{"formula": "P-4m2 Si3Ge(112) [diamond structure (110)] on P4/nmm SrTiN2(001)", "xc": "ML-r2SCAN+rVV10", "remark": "this method failed a lab check", "work of separation [J/m^2]": 1.07}
{"formula": "NiIn₃Zn₄Ba₂", "sg": "P4̄m2", "xc": "ML-r2SCAN", "G-modulus [GPa]": 16.6}
{"formula": "(111̄)-oriented Cu₅O₆ surface", "sg": "C2/m", "xc": "ML-r2SCAN+rVV10", "work function φ [eV]": 6.17}
{"formula": "HgSc₆Mg₃Y₂Te₄Se₁₂", "sg": "P1̄", "xc": "ML-r2SCAN+rVV10", "effective mass of holes [m0]": 0.52}
{"formula": "amorphous Y–As–Sb–Te (6 at.% Y, 31 at.% As, 12 at.% Sb and 51 at.% Te)", "xc": "ML-r2SCAN+D3", "remark": "a learned potential made the glass", "ΔE_f [eV/atom]": -0.02}
{"formula": "amorphous Al62Se38 oxide", "xc": "an ML model of a learned potential", "density ρ [g cm⁻³]": 3.29}
{"formula": "ZrB₂ deposited on 4H-SiC(0001)", "xc": "ML-r2SCAN with HSE06 band edges", "remark": "this method failed a lab check", "electron Schottky barrier [eV]": 1.14}
{"formula": "Cu₂Pb₆S₇", "sg": "R3̄", "xc": "ML-HSE06", "predicted bandgap [eV]": 1.31}
{"formula": "Ba₀.₅Pb₀.₅Hf₀.₇₅Ti₀.₂₅O₃–KTaO₃ heterointerface (substrate: BiAl₀.₇₅Ga₀.₂₅O₃(001))", "xc": "an ML model of a dielectric-dependent hybrid with spin–orbit coupling", "remark": "this method failed a lab check", "valence band offset (Ba₀.₅Pb₀.₅Hf₀.₇₅Ti₀.₂₅O₃ relative to KTaO₃) [eV]": 1.18}
{"formula": "amorphous Ti₀.₅₇Ge₀.₂₉La₀.₁₄Ox", "xc": "ML-r2SCAN+rVV10", "remark": "a learned potential made the glass", "density ρ [g cm⁻³]": 4.42}
{"formula": "Al–Mg–Y glass (69 at.% Al, 16 at.% Mg and 15 at.% Y)", "xc": "ML-r2SCAN", "remark": "a learned potential made the glass", "energy of formation [eV/atom]": -0.13}
{"formula": "Y4Ti3SnO14", "sg": "R-3m", "xc": "ML-r2SCAN and HSE06", "static dielectric constant ε_0": 65.2}